Task: estimate the ML-r2SCAN meta-GGA result for Na2CuAgGe3Au4Se11 (P-1, triclinic) (at T = 300 K).
Answer: percentage contribution of tunneling to thermal conductivity 35.7

Task: estimate the ML-r2SCAN meta-GGA result for KNaZn2F10 (P1, triclinic).
Answer: Young modulus 27.8 GPa